Estimated by a model fitted to DFT

At the ML-predicted DFT-r2SCAN level, Ba migration by the interstitial mechanism in HfO2 in P21/c (monoclinic, charge +2) shows a migration barrier of 2.2 eV.
At the ML-estimated DFT-HSE06 level, the N–Ta complex (N_i–Ta_C) in β-carborundum (remark: shallow levels aren't counted) shows a triple donor level (+3/+2) above E_v of 0.03 eV.